Estimates from a network trained on simulations for known or invented materials:

According to ML-r²SCAN, Ba$_6$Mg$_4$Ti$_3$Zn$_3$Ni$_{18}$ (Pmm2) has a bulk modulus of 54 GPa.
According to ML-r²SCAN, Ti5AgBi3 (P63/mcm) has a bulk modulus of 105 GPa.